# Neural-network predictions for possibly hypothetical materials (not calculations)

Task: estimate the ML-DFT-r2SCAN result for amorphous Ag89Si11 oxide (remark: a learned potential made the glass).
Answer: static dielectric constant 16.2

Task: estimate the ML-r2SCAN+U result for Na2NiO2 [P-3m1, no. 164].
Answer: conduction-band effective mass 2.69 m₀

Q: What does ML-DFT-HSE06 give for RaCoO2 [P-3m1]?
A: The enthalpy of formation is -1.84 eV per atom.

Task: estimate the ML-r2SCAN+rVV10 result for amorphous Si62Hf32Ni6 oxynitride with 30% N (remark: a learned potential made the glass).
Answer: density ρ 5.07 g/cm³

Q: What does ML-r2SCAN+rVV10 with HSE06 band edges give for the silica(10-10) [P3_221]/NaMgAs(001) [P4/nmm] heterointerface?
A: The VBM of the film relative to the substrate is -4.08 eV.

Task: estimate the ML-DFT-r2SCAN result for Mg2Cd3TeS4 [Cm].
Answer: K0 53 GPa

Q: What does ML-r2SCAN+rVV10 with HSE06 band edges give for Os(0001) on YVO4(110) (zircon structure)?
A: The Schottky barrier height for electrons is 0.58 eV.

Task: estimate the ML-r2SCAN+rVV10 result for amorphous C73H27 at 2.023 g/cm³ (remark: a learned potential made the glass).
Answer: E-modulus 189 GPa

Task: estimate the ML-DFT-r2SCAN result for ZnV4O11 [Cmcm, no. 63].
Answer: enthalpy of formation -2.35 eV per atom

Q: What does ML-DFT-HSE06 give for Pr6N3S4Cl [Pnma, no. 62] (remark: 4f levels left out)?
A: The estimated band-gap energy is 2.05 eV.

Q: What does ML-r2SCAN+rVV10 with HSE06 band edges give for Immm CsS(101) on F-43m CdSe(110)?
A: The VBM of the film relative to the substrate is 0.26 eV.

Task: estimate the ML-DFT-r2SCAN result for the Sn–In antisite pair in Sn3In(BO3)3 [R-3, no. 148] (charge: 0).
Answer: site-exchange energy for two neighboring atoms 0.56 eV

Task: estimate the ML-DFT-r2SCAN result for Au4Ir5Ga [Pmmm, no. 47].
Answer: enthalpy of formation 0.11 eV per atom

Q: What does ML-r2SCAN+rVV10 give for Sn4ZnO5 [R3m]?
A: The modulus of rigidity is 16.3 GPa.

Task: estimate the ML-r2SCAN+rVV10 result for Ho4Hf3Ta3Te6Se [Immm, no. 71].
Answer: unscreened plasma frequency 2.73 eV

Q: What does ML-r2SCAN0 give for YZrRh3F19 [C2] (remark: without LO-TO splitting)?
A: The highest-frequency Γ mode without LO–TO splitting is 731 cm^-1.